Crystal	Symmetry	Theory	Result
Mn$_4$CoGe	P4$_2$/mmc, no. 131	ML-r²SCAN	lowest plasmon frequency 16.9 eV
BaRu$_2$Sb$_2$	P4/nmm, no. 129	ML-r2SCAN+rVV10	cohesive energy of the solid 4.62 eV atom⁻¹
AlPO$_4$(021) surface	Cmmm, no. 65	ML-r²SCAN	estimated energy gap at the surface 4.83 eV
MgGa$_3$GeSb$_5$	I$\bar{4}$2d, no. 122	ML-r²SCAN	cohesive energy of the solid 2.87 eV atom⁻¹
Ba$_4$SiAs$_4$	P4$_2$/nmc, no. 137	ML-r2SCAN+rVV10	elastic modulus c$_{12}$ 30 GPa
Zr$_2$CoF$_3$	R$\bar{3}$m, no. 166	ML-r²SCAN	d ln μ/d ln V of the magnetic moment μ 0.98
YPdIn$_2$	I4mm, no. 107	ML-r²SCAN	450 nm reflectance 52.8 %
Si$_3$W$_2$O$_{12}$	Pbcn, no. 60	ML-r2SCAN shifted to the HSE06 gap	optical absorption coefficient for vertical transitions at a wavelength of 589 nm 0.0 per μm
BaTiZn2	P4/mmm	ML-r²SCAN	imaginary part of the interband dielectric function at 1.25 eV 24.1
Ni$_2$Be$_2$Si	Pbcm, no. 57	ML-r²SCAN	absorption cross section per unit volume of a small sphere in water from 700 to 1350 nm 6.54 μm²/μm³
4H SiC(0001)A/LaRhO$_3$(100) stack, lattice match 2	-	ML-r2SCAN+rVV10	dipole-induced potential shift at the interface 0.54 eV
Rb$_2$NaAgS$_2$	Imm2, no. 44	ML-r²SCAN	highest polar longitudinal optical phonon frequency 299 cm^-1